Output of a DFT surrogate

compound & functional & remark & result \\
\hline
CdS1−xSex (x = 0.625)/AlAs1−xSbx (x = 0.375) heterostructure on a (001) In0.25Al0.75Sb substrate & ML-HSE06 + SOC & this method failed a lab check & conduction band discontinuity ΔEc (positive if higher in AlAs0.625Sb0.375) 0.71 eV \\
AlxGa1−xSb (x = 0.3125)/GaAs1−xSbx (x = 0.9375) heterostructure on a (110) Hg0.25Mg0.75Se substrate & ML-HSE06 + SOC & this method failed a lab check & conduction band discontinuity ΔEc (positive if higher in GaAs0.0625Sb0.9375) -0.15 eV \\
Zn0.75Mg0.25S0.125Se0.875/Ge heterostructure on a (001) In0.25Al0.75As substrate & ML-HSE06 + SOC & this method failed a lab check & conduction band discontinuity ΔEc (positive if higher in Ge) -0.28 eV \\
Ge/ZnxCd1−xSe (x = 0.8125) heterostructure on a (001) Zn0.0625Cd0.9375S substrate & ML-HSE06 + SOC & this method failed a lab check & conduction band discontinuity ΔEc (positive if higher in Zn0.8125Cd0.1875Se) 0.17 eV \\
AlP/InxGa1−xAs (x = 0.25) heterostructure on a (110) GaP0.375Sb0.625 substrate & ML-HSE06 + SOC & this method failed a lab check & conduction band discontinuity ΔEc (positive if higher in In0.25Ga0.75As) -0.28 eV \\
In0.875Ga0.125P0.6875Sb0.3125/InxAl1−xSb (x = 0.375) heterostructure on a (001) In0.4375Ga0.5625Sb substrate & ML-HSE06 + SOC & this method failed a lab check & conduction band discontinuity ΔEc (positive if higher in In0.375Al0.625Sb) 1.08 eV \\
AlAs/Al0.4375Ga0.5625As on In0.25Ga0.75As(001) & ML-HSE06 + SOC & this method failed a lab check & conduction band discontinuity ΔEc (positive if higher in Al0.4375Ga0.5625As) 0.17 eV \\
ZnO/InxAl1−xN (x = 0.0625) heterostructure on a (0001) ZnO substrate & ML-HSE06 + SOC & this method failed a lab check & conduction band discontinuity ΔEc (positive if higher in In0.0625Al0.9375N) 1.33 eV \\